Output of a DFT surrogate

With ML-HSE06, we obtain for an O self-interstitial (Oᵢ) in ZnBi₂PbLi₈O₁₂ (space group P2) (remark: further charges may be stable) a (0/-) defect level above the top of the valence band of 2.16 eV.
Calculations on interstitial Pb in Pb2OF2 (space group P42/nmc) with ML-DD-RSH-CAM (remark: further charges may be stable) yield a (0/-) defect level above the top of the valence band of 4.04 eV.
Calculations on Ir substituting for Ta (IrTa) in TaMgLaSrO₆ (space group F-43m) with ML-HSE06 (remark: further charges may be stable) yield a (0/-) defect level above the top of the valence band of 1.73 eV.
Calculations on a vacant O site (VO) in PtCa₂O₄ (space group Pbam) with ML-r²SCAN with HSE06 band edges (remark: further charges may be stable) yield a (0/-) defect level above the top of the valence band of 1.77 eV.
With ML-HSE06, we obtain for Ag substituting for Ba (AgBa) in Ga₁₀BaO₁₆ (space group R3m) (remark: further charges may be stable) a (0/-) defect level above the top of the valence band of 1.43 eV.
With ML-HSE06, we obtain for O vacancy in Nd2W3O12 (space group P4mm) (remark: further charges may be stable; 4f levels left out) a (0/-) defect level above the top of the valence band of 5.43 eV.
Calculations on In substituting for Hf (InHf) in Hf₃Y₄O₁₂ (space group P-1) with ML-r²SCAN with HSE06 band edges (remark: further charges may be stable) yield a (0/-) defect level above the top of the valence band of 1.22 eV.
With ML-HSE06, we obtain for Al substituting for La (AlLa) in La₂Si₂O₇ (lanthanum disilicate) (space group C2/m) (remark: further charges may be stable) a (0/-) defect level above the top of the valence band of 5.47 eV.